Output of a DFT surrogate for real and hypothetical materials (not first-principles results)

ML-r2SCAN meta-GGA gives CaYLiO3 (C2/m) a mh of 2.33 m_0.
ML-r2SCAN with HSE06's shift predicts that amorphous Ge37Al10Se53 (remark: a learned potential made the glass; this method failed a lab check) has a predicted Tauc-plot optical bandgap of 1.16 eV.
an ML model of the study of adsorption in HSE06+D4 (starting from r2SCAN+rVV10's structures) predicts that the (11-20) face of Sc5Al6Si3Ni3Rh (P6_3/mmc, No. 194) has a CO adsorption energy (HSE06+D4) of -2.34 eV.
ML-r2SCAN+rVV10 with HSE06 band edges predicts that a monoclinic TiO(20-1)/hexagonal Sc2O2S(0001) Schottky contact (remark: this method failed a lab check) has an Ec − EF at the interface of 0.41 eV.